# Neural-network predictions for possibly hypothetical materials (not simulated directly)

## crystalline MoZr/a-HfO2 stack
ML-r²SCAN results
remark: a learned potential made the glass
unrelaxed work of separation: 3.47 J m⁻²

## crystalline ScVN2/a-Al2O3 stack
ML-r²SCAN results
remark: a learned potential made the glass
unrelaxed work of separation: 1.40 J m⁻²

## Ga7BN8 [Cm], Mg on Ga's site, in the growth that favours it most
ML-r²SCAN with HSE06 band edges results
remark: further charges may be stable
energy of defect formation with the Fermi level at the gap centre: 0.52 eV

## PuAuWO6 [C2/c]
ML-HSE06 results
predicted energy gap: 1.62 eV